Ba2 Ge1 O4 [#62]
functional: ML-r2SCAN meta-GGA
second-order elastic constant C11: 111 GPa

AlCr18Si7B6 [P1]
functional: ML-r2SCAN meta-GGA
second-order elastic constant C11: 380 GPa

Si1 V1 [#62]
functional: ML-r2SCAN meta-GGA
second-order elastic constant C11: 284 GPa

Al1 Ga1 Os2 Sc2 Ta2 [#113]
functional: ML-r2SCAN meta-GGA
second-order elastic constant C11: 289 GPa

La3Ni2RhPt6 [R-3m]
functional: ML-r2SCAN meta-GGA
second-order elastic constant C11: 258 GPa

Sr3Ni2Zn2P4 [R3]
functional: ML-r2SCAN meta-GGA
second-order elastic constant C11: 142 GPa

Al1 P1 Pd6 Sr2 [#166]
functional: ML-r2SCAN meta-GGA
second-order elastic constant C11: 135 GPa

Ag1 Cu3 La4 [#123]
functional: ML-r2SCAN meta-GGA
second-order elastic constant C11: 85 GPa

Y2P3Ga2 [C2/m]
functional: ML-r2SCAN meta-GGA
second-order elastic constant C11: 144 GPa

Ba2 Mn1 O6 W1 [#146]
functional: ML-r2SCAN+U
second-order elastic constant C11: 212 GPa

Sc4Ag2AuIn [R-3m]
functional: ML-r2SCAN meta-GGA
second-order elastic constant C11: 150 GPa

Y2Sc4Sn3O2 [R-3m]
functional: ML-r2SCAN meta-GGA
second-order elastic constant C11: 163 GPa

Ag3 Sb4 Tm3 [#220]
functional: ML-r2SCAN meta-GGA
second-order elastic constant C11: 123 GPa

Rh7Sn [Fm-3m]
functional: ML-r2SCAN meta-GGA
second-order elastic constant C11: 369 GPa

Sc7 Te1 [#63]
functional: ML-r2SCAN meta-GGA
second-order elastic constant C11: 104 GPa

Bi3 Ir1 S6 [#11]
functional: ML-r2SCAN+rVV10
second-order elastic constant C11: 66 GPa

C6H5NO5Cd [#2]
functional: ML-r2SCAN+rVV10
second-order elastic constant C11: 54 GPa

C4H14N2Sn10Se2V2 [#160]
functional: ML-r2SCAN+U+rVV10
second-order elastic constant C11: 71 GPa

La2AsSb [P4/mmm]
functional: ML-r2SCAN+rVV10
second-order elastic constant C11: 126 GPa

La6FeRh [R-3]
functional: ML-r2SCAN meta-GGA
second-order elastic constant C11: 47 GPa

Os1 Sc3 Si3 [#62]
functional: ML-r2SCAN meta-GGA
second-order elastic constant C11: 238 GPa

Sr2Zn7Ge [P-4m2]
functional: ML-r2SCAN meta-GGA
second-order elastic constant C11: 100 GPa

La8Co2C [C2/m]
functional: ML-r2SCAN meta-GGA
second-order elastic constant C11: 39 GPa

Ba9 Cu2 La7 Rh24 Zn14 [#119]
functional: ML-r2SCAN meta-GGA
second-order elastic constant C11: 119 GPa